Surrogate-model predictions

Within ML-predicted r²SCAN+rVV10, Fm-3m Cu(100) on Pbcn V2C(010) is found to have a work of interfacial separation of 3.51 J/m².
Within ML-predicted r²SCAN+rVV10, a film of orthorhombic BaCu2Se2 (001) on rhombohedral zinc metagermanate (0001) is found to have a work of interfacial separation of 0.97 J/m².
a film of tetragonal niobium phosphide (001) on CsCl-type thallium chloride (100) was studied in ML-predicted r²SCAN+rVV10 (remark: this method failed a lab check: work of separation), where its work of interfacial separation equals 1.16 J/m².
Pm-3m MgAg(100) on Pnma Ba3GeO(010) was studied in ML-predicted r²SCAN+rVV10 (remark: this method failed a lab check: work of separation), where its work of interfacial separation equals 0.94 J/m².
a film of orthorhombic platinum silicide (011) on orthorhombic IrGe (101) was studied in ML-predicted r²SCAN+rVV10, where its work of interfacial separation equals 2.76 J/m².
Within ML-predicted r²SCAN+rVV10, a film of rhombohedral arsenic (0001) on D022 NbGa3 (001) is found to have a work of interfacial separation of 1.22 J/m².
a film of CaFe2O4-type strontium yttrium oxide (001) on orthorhombic magnesium germanium nitride (100) was studied in ML-predicted r²SCAN+rVV10, where its work of interfacial separation equals 1.84 J/m².
Imm2 Cu2SnTe3(101) on Fm-3m Ir(111) was studied in ML-predicted r²SCAN+rVV10, where its work of interfacial separation equals 2.34 J/m².
Fd-3m HfMo2(100) on P-43m Cu3NbS4(100) was studied in ML-predicted r²SCAN+rVV10 (remark: this method failed a lab check: work of separation), where its work of interfacial separation equals 2.84 J/m².
a film of cubic lithium sulfide (110) on mullite-type Bi2Al4O9 (010) was studied in ML-predicted r²SCAN+rVV10, where its work of interfacial separation equals 0.44 J/m².
I-42d CuGaSe2(101) on F-43m ZnTe(110) was studied in ML-predicted r²SCAN+rVV10, where its work of interfacial separation equals 0.49 J/m².
Within ML-predicted r²SCAN+rVV10, a film of hexagonal niobium diselenide (0001) on fcc gold (110) is found to have a work of interfacial separation of 1.24 J/m².
Within ML-predicted r²SCAN+rVV10, rhenium (0001) bonded to hafnium silicate (100) (remark: this method failed a lab check: a work of adhesion's change between two substrates) is found to have a work of separation (WoS) of 0.95 J/m².
Pm-3m HoHg(100) on Ibam SiSe2(110) was studied in ML-predicted r²SCAN+rVV10 (remark: this method failed a lab check: work of separation), where its work of interfacial separation equals 2.44 J/m².
Within ML-predicted r²SCAN+rVV10, a film of cubic zirconium oxysulfide (100) on cubic strontium oxide (100) is found to have a work of interfacial separation of 1.52 J/m².
Within ML-predicted r²SCAN+rVV10, a film of orthorhombic Ta5B6 (111) on cubic gallium phosphide (110) (remark: this method failed a lab check: work of separation) is found to have a work of interfacial separation of 2.02 J/m².
P42/mnm SnO2(100) on P-43m Cu3VSe4(110) was studied in ML-predicted r²SCAN+rVV10, where its work of interfacial separation equals 0.81 J/m².
Within ML-predicted r²SCAN+rVV10, P-4m2 InGaSb2(100) [zincblende (110)] on P63/mmc AgCoO2(0001) is found to have a work of interfacial separation of 1.56 J/m².
Within ML-predicted r²SCAN+rVV10, a film of cubic actinium dihydride (110) on cubic gallium arsenide (110) (remark: this method failed a lab check: work of separation) is found to have a work of interfacial separation of 1.42 J/m².
Within ML-predicted r²SCAN+rVV10, nickel (001) bonded to aluminum fluoride (11−20) (remark: this method failed a lab check: a work of adhesion's change between two substrates) is found to have a work of separation (WoS) of 0.4 J/m².
Within ML-predicted r²SCAN+rVV10, a film of orthorhombic AuSn4 (010) on fcc copper (100) is found to have a work of interfacial separation of 2.09 J/m².
Within ML-predicted r²SCAN+rVV10, a film of L12 ScRh3 (111) on hexagonal lead iodide (0001) [4H polytype] (remark: this method failed a lab check: work of separation) is found to have a work of interfacial separation of 0.68 J/m².
Within ML-predicted r²SCAN+rVV10, a film of L12 CuAu3 (100) on tetragonal copper dialuminide (110) is found to have a work of interfacial separation of 3.05 J/m².
a film of rhombohedral Sb2TeSe2 (0001) on cubic lead sulfide (100) was studied in ML-predicted r²SCAN+rVV10, where its work of interfacial separation equals 0.32 J/m².